Estimates, from a fitted model

ML-estimated shear modulus μ [gigapascals]:
Zr₃GeC₂: 116
Ba₀.₉₂Ni₄Sb₁₀.₃₈Sn₁.₆₂: 42.6
Nb2MnF12 [P-1]: 13.2
Hf3Sc2Si4: 86
KBa₂Te₄Mo₂: 13.8
EuSb₂Ru₂: 37.8
Hf₀.₀₆Ta₀.₉₄C₀.₉₉: 220
Sc2MnO4: 67